Predictions of a model fitted to DFT for possibly hypothetical materials:

Task: estimate the ML-DFT-r2SCAN result for Ti3Mn2Al3Fe12 (space group R-3m).
Answer: Fermi-level DOS including spin-orbit effects 0.597 per eV per atom

Task: estimate the ML-DFT-r2SCAN result for ZrBe₄N₄ (space group P4/nbm).
Answer: κ_min 2.60 W/(m K)

Task: estimate the ML-HSE06 + spin-orbit coupling result for Al₀.₂₅Ga₀.₇₅As₀.₂₅P₀.₇₅/In₀.₁₂₅Al₀.₈₇₅P₀.₆₈₇₅Sb₀.₃₁₂₅ on MgS₀.₅Se₀.₅(001).
Answer: predicted band gap of In₀.₁₂₅Al₀.₈₇₅P₀.₆₈₇₅Sb₀.₃₁₂₅ 1.46 eV

Task: estimate the ML-r²SCAN+rVV10 result for rhombohedral Sr₂NBr(10-14) on monoclinic TaON(100).
Answer: interfacial dipole shift -2.12 eV